A fitted model's guesses for known or invented materials.

Crystal; Symmetry; System; Method; Result
IrSe₂F; C2/m; at a temperature of 300 K; ML-r²SCAN; κ_lat without phonon-isotope scattering 16.4 W/mK
Si3Ag8SnO12; Immm; at 300 K; ML-r²SCAN; κ_lat without phonon-isotope scattering 1.04 W/mK
SnTa₂O₆; P2₁/c; temperature: 300; ML-r²SCAN; mean κ_lat at room temperature with no phonon–isotope scattering (r2SCAN phonon BTE) 2.76 W/mK
BiZrNbO₆; P3̄1c; at a temperature of 300 K; ML-r²SCAN; κ_lat without phonon-isotope scattering 1.71 W/mK
Li₄Cu₃Ag₉S₈; Ibam; temperature: 300; ML-r²SCAN+rVV10; mean κ_lat at room temperature with no phonon–isotope scattering (r2SCAN phonon BTE) 0.48 W/mK
MgTaO4; P-1; at 300 K; ML-r²SCAN; κ_lat without phonon-isotope scattering 6.7 W/mK
PbGa₂O₄; P2₁/c; at a temperature of 300 K; ML-r²SCAN; κ_lat without phonon-isotope scattering 1.22 W/mK
C15H18N2O2; P21/c; -; ML-r²SCAN; mean κ_lat at room temperature with no phonon–isotope scattering (r2SCAN phonon BTE) 1.49 W/mK
wurtzite-derived Zn₂PN₃; -; -; ML-r²SCAN; mean κ_lat at room temperature with no phonon–isotope scattering (r2SCAN phonon BTE) 31.0 W/mK
Bi2PtO4; P-1; at 300 K; ML-r²SCAN; κ_lat without phonon-isotope scattering 3.3 W/mK
LiAl₃Sb₂S₂; P4̄m2; -; ML-r²SCAN; mean κ_lat at room temperature with no phonon–isotope scattering (r2SCAN phonon BTE) 13.3 W/mK
ScGaN₂; P2₁3; -; ML-r²SCAN; mean κ_lat at room temperature with no phonon–isotope scattering (r2SCAN phonon BTE) 25.3 W/mK
NaSr₅GeSe₅; Pm; temperature: 300; ML-r²SCAN; mean κ_lat at room temperature with no phonon–isotope scattering (r2SCAN phonon BTE) 2.64 W/mK
Cs₃TiPS₅; C2/c; -; ML-r²SCAN+rVV10; mean κ_lat at room temperature with no phonon–isotope scattering (r2SCAN phonon BTE) 0.42 W/mK
Sr2SmSbO6; P21/c; at 300 K; ML-r²SCAN; κ_lat without phonon-isotope scattering 2.95 W/mK
Dy₄Sn₁₀Sb₆O₃₅; C2; temperature: 300; ML-r²SCAN+rVV10; mean κ_lat at room temperature with no phonon–isotope scattering (r2SCAN phonon BTE) 1.97 W/mK
Cs₂CdTe₂; Ibam; temperature: 300; ML-r²SCAN+rVV10; mean κ_lat at room temperature with no phonon–isotope scattering (r2SCAN phonon BTE) 0.58 W/mK
Na₂Lu₃ScSeO₁₀; R3̄; temperature: 300; ML-r²SCAN; mean κ_lat at room temperature with no phonon–isotope scattering (r2SCAN phonon BTE) 4.7 W/mK
CsZnInAs₂; C2/m; temperature: 300; ML-r²SCAN+rVV10; mean κ_lat at room temperature with no phonon–isotope scattering (r2SCAN phonon BTE) 1.57 W/mK
RbCuPtS₃; P1̄; -; ML-r²SCAN; mean κ_lat at room temperature with no phonon–isotope scattering (r2SCAN phonon BTE) 2.34 W/mK
AsGa₃Se₄; P6₃mc; -; ML-r²SCAN+rVV10; mean κ_lat at room temperature with no phonon–isotope scattering (r2SCAN phonon BTE) 10.2 W/mK
LaAsP4; P21/m; at 300 K; ML-r²SCAN+rVV10; κ_lat without phonon-isotope scattering 4.7 W/mK
Ga₂AlP₃; Cc; -; ML-r²SCAN+rVV10; mean κ_lat at room temperature with no phonon–isotope scattering (r2SCAN phonon BTE) 48 W/mK
CaZr₂C₂O; R3m; at a temperature of 300 K; ML-r²SCAN; κ_lat without phonon-isotope scattering 15.9 W/mK